According to ML-HSE06+SOC, the junction between In$_{0.125}$Ga$_{0.875}$As$_{0.0625}$Sb$_{0.9375}$ and aluminum arsenide, pseudomorphic on GaSb(110) (remark: this method failed a lab check) has an electron barrier from the first layer into the second of -0.08 eV.